According to ML-r2SCAN+U+rVV10, Mn2HfTiO6 (#146) has an estimated smallest direct gap of 2.77 eV.
According to ML-DFT-r2SCAN, Y2PTe (#166) has a solar energy absorption of an opaque layer of 61.8 %.
According to ML-DFT-HSE06, Rb9Ag3As2I6 (#166) has an estimated Eg (with SOC) of 2.08 eV.
According to ML-DFT-r2SCAN, Al2Ru3B5 (C2) has a universal anisotropy index A^U of 0.30.
At the ML-DFT-r2SCAN level, Ni8H2Al (#12) shows a ρλ of 10.7 ×10⁻¹⁶ Ω m².
According to ML-r2SCAN+rVV10, Ca2RuAuN (#123) has a reflectance at 450 nm of 54.4 %.
At the ML-r2SCAN+rVV10 level, MnNb12HO20 (#82) shows an energy of the lowest non-ferromagnetic order relative to the ferromagnetic state of -1 meV per magnetic atom.
According to ML-r2SCAN+rVV10 and r2SCAN, Be2CdHg2S5 (#147) has a strongest IR peak position of 490 cm^-1.